Values estimated by a neural network for materials that may not exist (not first-principles results):

Crystal  Space group  Theory  Result
In-doped Al at 750 K  -  ML-DFT (r2SCAN)  free energy of grain boundary segregation -0.50 eV
Ti9HfC9(100) slab  P-1, #2  ML-DFT (r2SCAN)  surface energy per unit area 1.83 J/m²